Machine-learning estimates, not calculations

Compound  Symmetry  System  Functional  Result
C  Fd-3m  N_C substitutional defect adjacent to a single O atom replacing C  ML-HSE06  binding energy in the neutral charge state 3.74 eV
corundum (Al2O3)  -  complex of the O interstitial and Ca at a site normally held by Al at nearest-neighbour separation  estimated HSE06  stabilization energy of the pair in Ca_Al(0) + O_i(+1) → Ca_Al–O_i(+1) 1.24 eV
2H-MoS2  P63/mmc  extra, interstitial chromium atom beside fluorine at a sulfur site  ML-HSE06  association energy for F_S(0) + Cr_i(+1) → F_S–Cr_i(+1) 0.97 eV
hexagonal La2O3  -  Hf on La's site next to interstitial Cr  ML-estimated HSE06  binding energy (positive if they attract) (Hf_La(-1) + Cr_i(-1) → Hf_La–Cr_i(-2)) 0.77 eV
4H-SiC  P63mc  F on C's site next to interstitial C  ML-HSE06  equilibrium binding energy at mid-gap 4.32 eV
Si2N2O  Cmc21  P replacing a N atom paired with Sr replacing a Si atom  ML-predicted HSE06  binding energy of the 0 complex 2.15 eV
zinc-blende ZnTe  -  C on the Te site paired with substitutional Cu on the Zn sublattice  estimated HSE06  binding energy (positive if they attract) (C_Te(-2) + Cu_Zn(0) → C_Te–Cu_Zn(-2)) 0.05 eV
cubic BN  -  As_B-Cr_i complex  estimated HSE06  binding energy (positive if they attract) (As_B(0) + Cr_i(+1) → As_B–Cr_i(+1)) 1.4 eV